According to ML-r2SCAN+U, Ni<sub>3</sub>CoMoBiO<sub>8</sub> (space group R3m) has a magnetic energy difference ΔE = E<sub>other</sub> − E<sub>FM</sub> (lowest-energy other order) of -37 meV per magnetic atom.

According to ML-r2SCAN, Ca<sub>6</sub>La<sub>4</sub>Y<sub>5</sub>Fe<sub>5</sub> (space group P-6m2) has a bandwidth of hyperbolic dispersion of 0.000 eV.

According to ML-r2SCAN, lithium hexafluorogermanate (space group P2<sub>1</sub>/c) has a n of 1.420.

According to ML-HSE06, Sr<sub>2</sub>Gd<sub>4</sub>CuH<sub>6</sub>O<sub>11</sub> (space group P2<sub>1</sub>/c) has a clamped-ion polarisability of 31.6 Å³ per formula unit.